Surrogate-model predictions

Q: What does ML-predicted HSE06 give for a complex of Si replacing a C atom and an extra, interstitial Cu atom in C (space group Fd-3m)?
A: The complex binding energy for total charge -1 is 0.58 eV.

Task: estimate the surrogate HSE06 result for Sn on Hf's site next to Sr on Hf's site in polar orthorhombic HfO2 (space group Pca21).
Answer: association energy for Sn_Hf(0) + Sr_Hf(-2) → Sn_Hf–Sr_Hf(-2) 0.18 eV

Task: estimate the ML-predicted HSE06 result for Sr in place of one C atom beside Se in place of one Si atom in 4H-SiC (space group P63mc).
Answer: binding energy with the Fermi level at the valence band's top -0.85 eV

Task: estimate the estimated HSE06 result for Na on Hf's site next to Y on Zr's site in HfZrO4 (space group Pc) (an ordered alloy).
Answer: binding energy of the pair in charge state -1 0.38 eV

Q: What does ML-HSE06 give for the K_Si-H_i complex in zinc-blende SiGe (an ordered alloy)?
A: The complex binding energy with E_F at the valence band's top is 0.73 eV.

Task: estimate the estimated HSE06 result for the nearest-neighbour configuration of Si at a site normally held by B and one In atom in place of a host B atom in cubic BN.
Answer: pair binding energy at total charge +1 -0.17 eV

Task: estimate the ML-estimated HSE06 result for a complex of Sn replacing a Ga atom and Sr substituting for Ga in zinc-blende GaAs (space group F-43m).
Answer: binding energy at E_F = mid-gap 0.27 eV

Task: estimate the ML-estimated HSE06 result for Zr occupying one Ti site immediately neighbouring substitutional Zr on the Ti site in anatase TiO2.
Answer: binding energy when E_F lies at the conduction band's bottom -0.06 eV

Q: What does ML-HSE06 give for a complex of silicon at a germanium site and a K_i interstitial in diamond-cubic Ge?
A: The E_B (neutral) is 0.03 eV.

Task: estimate the surrogate HSE06 result for antimony on the silicon site beside manganese at a hafnium site in HfSiO4 (space group I41/amd).
Answer: charge-conserving binding energy for Mn_Hf(-2) + Sb_Si(-1) → Mn_Hf–Sb_Si(-3) -0.08 eV

Q: What does ML-predicted HSE06 give for substitutional O on the Si sublattice paired with W on the Si site in diamond cubic Si?
A: The binding energy (attraction positive) for O_Si(0) + W_Si(0) → O_Si–W_Si(0) is 2.21 eV.

Q: What does surrogate HSE06 give for a complex of Re substituting for Si and an extra, interstitial K atom in β-Si3N4?
A: The energy gain upon Re_Si(+2) + K_i(+1) → Re_Si–K_i(+3) is -0.96 eV.

Q: What does ML-HSE06 give for the 1NN complex of Na at an interstitial site with Al occupying one Ga site in wurtzite GaN?
A: The binding energy (positive if they attract) (Fermi level at mid-gap) is 0 eV.

Q: What does estimated HSE06 give for Cu on Zn's site next to interstitial Cl in wurtzite ZnO?
A: The binding energy (Fermi level at mid-gap) is 0.41 eV.

Task: estimate the surrogate HSE06 result for a nearest-neighbor pair of an oxygen interstitial and rhenium replacing a tungsten atom in 2H-WS2 (space group P63/mmc).
Answer: binding energy (positive if they attract) (Re_W(+1) + O_i(-2) → Re_W–O_i(-1)) 1.07 eV

Q: What does ML-HSE06 give for a nearest-neighbor pair of a F atom at an interstitial site and In substituting for Zr in monoclinic ZrO2?
A: The equilibrium binding energy at the conduction band's bottom is -0.02 eV.

Task: estimate the surrogate HSE06 result for substitutional F on the O sublattice next to Y substituting for Ga in β-Ga2O3.
Answer: charge-conserving binding energy for F_O(+1) + Y_Ga(0) → F_O–Y_Ga(+1) 0.16 eV

Q: What does surrogate HSE06 give for a nearest-neighbor pair of phosphorus replacing an aluminum atom and niobium replacing an aluminum atom in α-Al2O3?
A: The binding energy for Nb_Al(+1) + P_Al(+2) → Nb_Al–P_Al(+3) is -0.48 eV.

Task: estimate the ML-estimated HSE06 result for the In_Zn-Re_Ga pair in crystalline InGaZnO4, with Ga and Zn ordered in rows.
Answer: binding energy for E_F pinned at mid-gap -0.93 eV

Task: estimate the ML-predicted HSE06 result for the In_Zn-Si_Zn complex in zinc-blende ZnSe.
Answer: binding energy (positive if they attract) (In_Zn(+1) + Si_Zn(0) → In_Zn–Si_Zn(+1)) 0.3 eV

Task: estimate the surrogate HSE06 result for a complex of Nb substituting for Si and a Cu_i interstitial in quartz (SiO2) (space group P3221).
Answer: charge-neutral pair binding energy 2.66 eV

Q: What does ML-HSE06 give for a H_i interstitial beside a Be_Ce substitution in ceria (CeO2) (space group Fm-3m)?
A: The binding energy (positive if they attract) (Be_Ce(0) + H_i(+1) → Be_Ce–H_i(+1)) is 1.13 eV.

Task: estimate the ML-predicted HSE06 result for one Te atom in place of a host N atom and a single Al atom replacing N side by side in wurtzite AlN.
Answer: fixed-charge binding energy (q = +2) 0.58 eV

Task: estimate the ML-estimated HSE06 result for Cd replacing an Y atom beside an Al_Y substitution in cubic Y2O3.
Answer: complex binding energy with E_F at mid-gap 0.3 eV

Task: estimate the ML-estimated HSE06 result for a nearest-neighbor pair of a missing beryllium atom and lithium on the beryllium site in wurtzite BeO (space group P63mc).
Answer: binding energy (positive if they attract) (Li_Be(-1) + v_Be(-2) → Li_Be–v_Be(-3)) -1.16 eV

Task: estimate the ML-predicted HSE06 result for K substituting for Sn next to an extra, interstitial C atom in alpha-SnO.
Answer: binding energy, neutral complex from neutral partners 1.22 eV

Q: What does surrogate HSE06 give for the Ge_Sn-N_O pair in rutile SnO2?
A: The binding energy (positive if they attract) (Ge_Sn(0) + N_O(+5) → Ge_Sn–N_O(+5)) is 0.98 eV.

Task: estimate the surrogate HSE06 result for the S_Mo-O_i complex in bulk 2H-MoS2.
Answer: pair binding energy for a Fermi level at mid-gap 0.48 eV

Q: What does ML-predicted HSE06 give for the H_i defect directly beside the C_S substitutional defect in zinc-blende ZnS?
A: The pair binding energy at total charge +1 is 1.26 eV.

Q: What does estimated HSE06 give for Ta substituting for W beside substitutional Ta on the W sublattice in bulk 2H-WSe2?
A: The binding energy (positive if they attract) (Ta_W(-1) + Ta_W(-1) → Ta_W–Ta_W(-2)) is -0.56 eV.

Task: estimate the estimated HSE06 result for a complex of a lanthanum atom occupying a zinc site and nitrogen at a tellurium site in cubic ZnTe.
Answer: neutral-state association energy 3.09 eV

Task: estimate the ML-estimated HSE06 result for Se on the P site next to a Mn_i interstitial in zinc-blende InP.
Answer: energy lowering upon pairing, Se_P(+1) + Mn_i(+2) → Se_P–Mn_i(+3) -0.79 eV